{"compound": "AlS₅ScSr₂", "space_group": "Cmc2₁, No. 36", "method": "ML-r2SCAN", "centre of the most intense infrared absorption band [cm⁻¹]": 301}
{"compound": "Gd₇O₄₉Sn₈TaV₈", "space_group": "R3̄, No. 148", "method": "ML-r2SCAN", "centre of the most intense infrared absorption band [cm⁻¹]": 698}
{"compound": "F₁₃Ga₃KLiORb₄", "space_group": "R3̄m, No. 166", "method": "ML-r2SCAN", "centre of the most intense infrared absorption band [cm⁻¹]": 461}
{"compound": "AsBa₁₄Bi₆MgSb₃", "space_group": "P1̄, No. 2", "method": "ML-r2SCAN+rVV10 and r2SCAN", "centre of the most intense infrared absorption band [cm⁻¹]": 129}
{"compound": "La₅O₁₂Y₃", "space_group": "P1, No. 1", "method": "ML-r2SCAN and HSE06", "centre of the most intense infrared absorption band [cm⁻¹]": 275}
{"compound": "In₄O₄Si", "space_group": "R3̄m, No. 166", "method": "ML-r2SCAN+rVV10 and r2SCAN", "centre of the most intense infrared absorption band [cm⁻¹]": 747}
{"compound": "InCuO", "space_group": "I4/mmm", "method": "ML-r2SCAN", "centre of the most intense infrared absorption band [cm⁻¹]": 410}
{"compound": "Fe₂Na₂O₅Se₂Sr₃", "space_group": "I4/mmm, No. 139", "method": "ML-r2SCAN and PBEsol+U", "centre of the most intense infrared absorption band [cm⁻¹]": 360}
{"compound": "CrO₄Sm", "space_group": "I4₁22, No. 98", "method": "ML-r2SCAN+U and HSE06", "centre of the most intense infrared absorption band [cm⁻¹]": 764}
{"compound": "Cs4PbO3", "space_group": "P21", "method": "ML-r2SCAN+rVV10 and HSE06", "centre of the most intense infrared absorption band [cm⁻¹]": 382}
{"compound": "As₂CuInO₈", "space_group": "C2/c, No. 15", "method": "ML-r2SCAN", "centre of the most intense infrared absorption band [cm⁻¹]": 762}
{"compound": "LiWS2", "space_group": "P63/mmc", "method": "ML-r2SCAN", "centre of the most intense infrared absorption band [cm⁻¹]": 305}
{"compound": "O₃RaSe", "space_group": "P2₁/m, No. 11", "method": "ML-r2SCAN", "centre of the most intense infrared absorption band [cm⁻¹]": 708}
{"compound": "Ba2MgCl6", "space_group": "P-4m2", "method": "ML-r2SCAN+rVV10 and r2SCAN", "centre of the most intense infrared absorption band [cm⁻¹]": 236}
{"compound": "C12H14O2S", "space_group": "P-1", "method": "ML-r2SCAN+rVV10 and r2SCAN", "centre of the most intense infrared absorption band [cm⁻¹]": 1754}
{"compound": "IrCN₄H₄", "space_group": "P1̄, No. 2", "method": "ML-r2SCAN+rVV10 and r2SCAN", "centre of the most intense infrared absorption band [cm⁻¹]": 2762}
{"compound": "Bi₂SeTe₂", "space_group": "P2₁/m, No. 11", "method": "ML-r2SCAN+rVV10 and PBEsol+U", "centre of the most intense infrared absorption band [cm⁻¹]": 60}
{"compound": "Ca₄OP₂", "space_group": "I4/mmm, No. 139", "method": "ML-r2SCAN", "centre of the most intense infrared absorption band [cm⁻¹]": 346}
{"compound": "Nb3SeI7", "space_group": "P3m1", "method": "ML-r2SCAN+rVV10 and r2SCAN", "centre of the most intense infrared absorption band [cm⁻¹]": 211}
{"compound": "BaCa₂O₈P₂", "space_group": "R3̄m, No. 166", "method": "ML-r2SCAN", "centre of the most intense infrared absorption band [cm⁻¹]": 992}
{"compound": "IrSbSe4", "space_group": "C2/m", "method": "ML-r2SCAN+rVV10 and r2SCAN", "centre of the most intense infrared absorption band [cm⁻¹]": 175}
{"compound": "CaAl2As2", "space_group": "R-3m", "method": "ML-r2SCAN", "centre of the most intense infrared absorption band [cm⁻¹]": 301}
{"compound": "Al₃CuGeP₂STe₂", "space_group": "P3m1, No. 156", "method": "ML-r2SCAN", "centre of the most intense infrared absorption band [cm⁻¹]": 385}
{"compound": "NaCaV2F10", "space_group": "P-1", "method": "ML-r2SCAN+U+rVV10 and HSE06", "centre of the most intense infrared absorption band [cm⁻¹]": 546}